Compound; Space group; Theory; Formation energy [eV per atom]
ZrMn5; F-43m; ML-DFT-r2SCAN; -0.01
YCuIn; P-62m; ML-DFT-PBEsol; -0.48
In2TaO5; P2/c; ML-DFT-r2SCAN; -2.29
Li7V5S12; P-1; ML-DFT-r2SCAN; -1.35
LiLa3Ag8SnAu12; Pmm2; ML-DFT-r2SCAN; -0.40
Pd8P; I4/mmm; ML-DFT-r2SCAN; -0.19
Ir2Ga2Si; P-3m1; ML-DFT-r2SCAN; -0.50
TaMo7PdAu3; C2/m; ML-DFT-r2SCAN; -0.01
Li3Ga10Au5Se24; F-43m; ML-r2SCAN+rVV10; -0.52
Pd7Si13; P3m1; ML-DFT-r2SCAN; -0.20
Zr5Ga6C9; R-3m; ML-DFT-r2SCAN; -0.40
ScAl3; P6_3/mmc; ML-DFT-r2SCAN; -0.42